Output of a DFT surrogate for materials that may not exist (not first-principles results).

formula  symmetry  system  functional  activation barrier for hopping [eV]
YSi (yttrium monosilicide)  Cmcm, no. 63  interstitial Si diffusion, path: the easiest  ML-r2SCAN on a learned potential's paths  0.9
VCr2In3O9  P1  V migration by the vacancy mechanism, charge: 2, path: the easiest  ML-HSE06 on a learned potential's paths  2.5